Surrogate-model predictions (not first-principles results):

[ML-DFT-r2SCAN] tetragonal VCr47Ge16 (I4/mmm): bulk modulus = 105 GPa
[ML-DFT-r2SCAN] Pd3CuGa (Cmcm): bulk modulus = 173 GPa